| Crystal | Space group | Theory | Remark | Estimated band gap [eV] |
|---|---|---|---|---|
| Pr2SbO5F | P21/c | ML-r2SCAN | 4f levels left out | 4.36 |